A dilute Mn solute in Pt (space group Fm-3m) was studied in ML-r²SCAN, where its heat of solution from its element equals -2.15 eV.